Neural-network predictions (not simulated directly).

Calculations on a (110) slab of KTiON (space group Ima2, no. 46) with ML-r2SCAN yield an IP of 3.46 eV.

Calculations on a (0001) slab of Sr$_{3}$V$_{2}$CoAsO$_{11}$ (space group P3$_{1}$21, no. 152) with ML-r2SCAN+U yield an IP of 4.92 eV.

With ML-r2SCAN, we obtain for the (0001) surface of Na2ZrP2 (space group P-3m1) an IP of 2.06 eV.

Calculations on the (10-11) surface of Mg2CdN2 (space group R-3m) with ML-r2SCAN yield an IP of 4.05 eV.

Calculations on the (001) surface of GaGeS3 (space group C2/m) with ML-r2SCAN+rVV10 yield an IP of 6.14 eV.

Calculations on the (11-20) surface of MgBe5Te6 (space group P3m1) with ML-r2SCAN yield an IP of 5.50 eV.

With ML-r2SCAN, we obtain for a (110) slab of Na$_{3}$B$_{5}$O$_{8}$S (space group I$\bar{4}$2m, no. 121) an IP of 5.40 eV.

Calculations on the (110) surface of Rb2AcF5 (space group Cmcm) with ML-r2SCAN yield an IP of 6.81 eV.

Calculations on the (11-20) surface of Ti3Ge2CO12 (space group R-3) with ML-r2SCAN+rVV10 yield an IP of 8.14 eV.

Calculations on a (100) slab of C$_{9}$H$_{12}$N$_{4}$O (space group P2$_{1}$, no. 4) with ML-r2SCAN yield an IP of 5.28 eV.

Calculations on a (010) slab of AlTeI (space group Pnma, no. 62) with ML-r2SCAN yield an IP of 6.14 eV.

With ML-r2SCAN, we obtain for a (100) slab of KErP$_{2}$S$_{7}$ (space group P2$_{1}$/c, no. 14) (remark: 4f levels left out) an IP of 5.84 eV.